ML-r2SCAN+rVV10 with HSE06 band edges gives the single-layer GaS/PdBi2 interface (remark: this method failed a lab check) a barrier height ΦBn of 0.4 eV.

ML-r2SCAN+rVV10 gives a (201) slab of As1 Li6 N1 in Cmme an IP of 2.9 eV.